Surrogate-model predictions

With ML-predicted r2SCAN+rVV10, we obtain for the body-centered cubic Na(110)/cubic Cs<sub>2</sub>SnCl<sub>6</sub>(110) interface (remark: this method failed a lab check: work of separation) a work of separation of 1.16 J/m². Calculations on I41/a BaMoO4(001) on P41212 MgAs4(100) with ML-predicted r2SCAN+rVV10 yield a work of separation of 0.52 J/m². With ML-predicted r2SCAN+rVV10, we obtain for the hexagonal Tm(0001)/zircon-type YVO<sub>4</sub>(100) interface (remark: this method failed a lab check: work of separation) a work of separation of 2.57 J/m². Calculations on the B2 SmRh(110)/tetragonal ZnSnP<sub>2</sub>(110) interface with ML-predicted r2SCAN+rVV10 (remark: this method failed a lab check: work of separation) yield a work of separation of 2.17 J/m².